Calculated results with some random noise added

Task: estimate the approximate DFT-HSE06 result for the v_{O}-v_{Hf} associate in polar orthorhombic HfO2 (Pca21) (remark: the host may rearrange around v_Hf–v_O(+2); a lower state of v_Hf–v_O(+2) may be missing; v_Hf(0) can rearrange into a lower defect; the host may rearrange around v_Hf(0); v_Hf can rearrange into a lower defect).
Answer: association energy (> 0 is attractive) for Fermi level at the host's own trapped hole's level 1.55 eV

Task: estimate the approximate DFT-HSE06 result for the H_{i}-S_{N} associate in GaN.
Answer: association energy (> 0 is attractive) for neutral defects 1.32 eV

Task: estimate the approximate DFT-HSE06 result for F on O's site next to a vacancy of O in alpha-Al2O3 (R-3c).
Answer: (0/−) acceptor level above the valence band 6.7 eV

Task: estimate the approximate DFT-r2SCAN result for W migration by the interstitial mechanism in SiC (F-43m) (3C, charge +1, unpaired electrons: 1).
Answer: Em (3D) 1.36 eV

Task: estimate the approximate DFT-HSE06 result for the F_{i}-P_{Si} associate in quartz (SiO2) (P3221) (remark: F_i(+1) can rearrange into a lower defect; F_i can rearrange into a lower defect).
Answer: association energy (> 0 is attractive) for Fermi level at the valence band maximum -0.71 eV

Q: What does approximate DFT-HSE06 give for Zn on Ga's site next to interstitial Li in β-Ga2O3 (C2/m)?
A: The association energy (> 0 is attractive) for Fermi level at the host's own trapped hole's level is -0.26 eV.